ML estimates for known or invented materials

ML-r2SCAN+U run on SrFeNb₂F₈ (P1̄) finished: Debye temperature (ΘD) = 304 K
ML-r2SCAN run on ZnHf₂N₂S₂ (R3̄m) finished: Debye temperature (ΘD) = 351 K